Machine-learning estimates, not calculations

| formula | space group | system | theory | remark | result |
|---|---|---|---|---|---|
| ferroelectric orthorhombic HfO2 | - | complex of Mg at a Hf site and a Li interstitial | ML-predicted HSE06 | shallow levels aren't counted | transition level above valence band (-1/-3) 5.96 eV |
| theta-Al2O3 | - | B on Al's site next to Li on Al's site | ML-estimated HSE06 | shallow levels aren't counted | thermodynamic 0/-1 level above the valence band 1.2 eV |
| monoclinic ZrO2 | P21/c | Zr vacancy paired with a vacancy on the Zr site | ML-estimated HSE06 | shallow levels aren't counted | energy of the -2/-3 transition above the valence band top 2.15 eV |
| silicon | - | interstitial Co next to interstitial Li | surrogate HSE06 | shallow levels aren't counted | +2/+1 charge-state transition energy above the VBM 0.68 eV |
| bixbyite In2O3 | - | Cl on O's site next to a vacancy of O | ML-HSE06 | shallow levels aren't counted | E(+2/+1) − E_VBM 2.42 eV |